A fitted model's guesses for materials that may not exist

Na₂La₂Hf₃O₁₀ (#139) by ML-r2SCAN -> static dielectric constant 38.3
EuGdMn₂As₂O₂ (#82) by ML-r²SCAN and HSE06 -> static dielectric constant 19.5